Surrogate-model predictions

| Formula | Theory | Remark | Result |
|---|---|---|---|
| Li-terminated LiAlO2(101) (γ-LiAlO2 structure) with a Ce(111) overlayer | ML-estimated r2SCAN+rVV10 | this method failed a lab check: a work of adhesion's change between two substrates | reversible work per unit area to separate the interface into two free surfaces 1.14 J/m^2 |
| ScPd3(111) deposited on CuAu3(100) | ML-estimated r2SCAN+rVV10 | - | work per unit area to separate the interface into two free surfaces 3.19 J/m^2 |
| RbPrSe2(0001) deposited on Bi2Te2Se(0001) | ML-estimated r2SCAN+rVV10 | - | work per unit area to separate the interface into two free surfaces 0.33 J/m^2 |
| Immm V3B4(112) on Im-3m Na(100) | ML-estimated r2SCAN+rVV10 | - | work per unit area to separate the interface into two free surfaces 1.17 J/m^2 |
| CuAu3(100) deposited on ZrPtGe(100) | ML-estimated r2SCAN+rVV10 | - | work per unit area to separate the interface into two free surfaces 3.91 J/m^2 |
| Im-3m Fe(110) on P63/mmc Nb2GaC(10-10) | ML-estimated r2SCAN+rVV10 | - | work per unit area to separate the interface into two free surfaces 2.63 J/m^2 |
| NdCd(110) deposited on Co2FeAl(110) | ML-estimated r2SCAN+rVV10 | - | work per unit area to separate the interface into two free surfaces 3.13 J/m^2 |
| Mn2Au(001) deposited on HgCdO2(100) | ML-estimated r2SCAN+rVV10 | this method failed a lab check: work of separation | work per unit area to separate the interface into two free surfaces 3.15 J/m^2 |
| Po(100) deposited on NbAs(001) | ML-estimated r2SCAN+rVV10 | - | work per unit area to separate the interface into two free surfaces 2.92 J/m^2 |
| Fm-3m PbS(110) on P41212 SiO2(100) | ML-estimated r2SCAN+rVV10 | - | work per unit area to separate the interface into two free surfaces 1.76 J/m^2 |
| Ag(001) on Ta-ended Ta2N(0001) (ε-Fe2N structure) | ML-estimated r2SCAN+rVV10 | this method has passed no lab check, and failed one on pairs that react | reversible work per unit area to separate the interface into two free surfaces 3.32 J/m^2 |
| TiAl3(101) deposited on ScSe(100) | ML-estimated r2SCAN+rVV10 | - | work per unit area to separate the interface into two free surfaces 1.4 J/m^2 |
| Pnma YCuS2(001) on R-3c Al6Ge5(11-20) | ML-estimated r2SCAN+rVV10 | - | work per unit area to separate the interface into two free surfaces 0.76 J/m^2 |
| ScPO4(100) deposited on Ca3GeO(110) | ML-estimated r2SCAN+rVV10 | - | work per unit area to separate the interface into two free surfaces 1.47 J/m^2 |
| P6/mmm YCu5(10-10) on P4/nmm HfSiS(001) | ML-estimated r2SCAN+rVV10 | - | work per unit area to separate the interface into two free surfaces 1.55 J/m^2 |
| Cu2GeTe3(101) deposited on WSi2(101) | ML-estimated r2SCAN+rVV10 | - | work per unit area to separate the interface into two free surfaces 1.55 J/m^2 |
| TaS3(10-2) deposited on Hf2Si(001) | ML-estimated r2SCAN+rVV10 | - | work per unit area to separate the interface into two free surfaces 2.96 J/m^2 |
| LuNbO4(010) deposited on BaWO4(101) | ML-estimated r2SCAN+rVV10 | - | work per unit area to separate the interface into two free surfaces 0.58 J/m^2 |
| R-3m BaSiF6(10-10) on Fm-3m ScN(100) | ML-estimated r2SCAN+rVV10 | - | work per unit area to separate the interface into two free surfaces 0.51 J/m^2 |
| NdPt2(110) deposited on Mo5Si3(110) | ML-estimated r2SCAN+rVV10 | - | work per unit area to separate the interface into two free surfaces 3.69 J/m^2 |
| LaB6(111) (calcium hexaboride structure) with a Ti(0001) overlayer | ML-estimated r2SCAN+rVV10 | this method has passed no lab check, and failed one on pairs that react | reversible work per unit area to separate the interface into two free surfaces 3.51 J/m^2 |
| PdCoO2(01-12) deposited on Pt3Si(110) | ML-estimated r2SCAN+rVV10 | - | work per unit area to separate the interface into two free surfaces 2.21 J/m^2 |
| R-3m Y2C(10-14) on P6422 TaSi2(10-10) | ML-estimated r2SCAN+rVV10 | - | work per unit area to separate the interface into two free surfaces 2.83 J/m^2 |
| SrMoO4(001) (scheelite structure) with a Pt(001) overlayer | ML-estimated r2SCAN+rVV10 | this method failed a lab check: a work of adhesion's change between two substrates | reversible work per unit area to separate the interface into two free surfaces 0.82 J/m^2 |
| Zn(0001) deposited on MgSb2O6(100) | ML-estimated r2SCAN+rVV10 | this method failed a lab check: work of separation | work per unit area to separate the interface into two free surfaces 1.29 J/m^2 |
| CuS2(100) deposited on CsH(100) | ML-estimated r2SCAN+rVV10 | this method failed a lab check: work of separation | work per unit area to separate the interface into two free surfaces 0.4 J/m^2 |
| β-Co(110) deposited on Nb3Al2C(100) | ML-estimated r2SCAN+rVV10 | - | work per unit area to separate the interface into two free surfaces 4 J/m^2 |
| Ir3Ge7(110) deposited on Ti(10-10) | ML-estimated r2SCAN+rVV10 | - | work per unit area to separate the interface into two free surfaces 4.09 J/m^2 |
| t-HfO2(101) deposited on TcP3(100) | ML-estimated r2SCAN+rVV10 | - | work per unit area to separate the interface into two free surfaces 0.86 J/m^2 |
| R-3m KLaTe2(0001) on P42/mnm SnO2(100) | ML-estimated r2SCAN+rVV10 | - | work per unit area to separate the interface into two free surfaces 0.42 J/m^2 |
| Fm-3m CoSi2(110) on F-43m Li2AgSb(110) | ML-estimated r2SCAN+rVV10 | this method failed a lab check: work of separation | work per unit area to separate the interface into two free surfaces 1.67 J/m^2 |
| Co2B(101) deposited on TiB(101) | ML-estimated r2SCAN+rVV10 | - | work per unit area to separate the interface into two free surfaces 4.63 J/m^2 |